Neither calculated nor measured, every value below is a machine-learned model's estimate of what the named method would find. Some random noise has been added.

ML-HSE06 pair binding energy (neutral defects, energy cost of separating the pair) for the lithium-tungsten pair (Li$_\text{i}$–W$_\text{i}$) in Si: 0.5 eV.
With ML-HSE06, the binding energy (energy released on pairing) for neutral pair from neutral constituents for La on Ge's site next to Na on Ge's site in diamond-cubic Ge (Fd-3m) is about 3.04 eV.
For a single nickel interstitial added to a single Ge2V defect in diamond cubic Si (remark: all defects neutral), the ML-HSE06 binding energy of the added interstitial is 3.72 eV.
When a Ca–vacancy defect pair (Ca(Mg)–Vac(Mg)) in rock-salt magnesium oxide is treated with ML-HSE06, the binding energy Eb (positive if bound) for neutral pair from neutral constituents is 0.2 eV.
For the E_bind (neutral pair from neutral constituents, isolated defects minus complex) of Si on As's site next to interstitial Cr in zinc-blende AlAs (F-43m), ML-HSE06 yields 2.7 eV.
Checked the ML-HSE06 E_b (positive = bound) for neutral pair from neutral constituents for La on Sn's site next to interstitial O in alpha-SnO (P4/nmm) and got 0.73 eV.
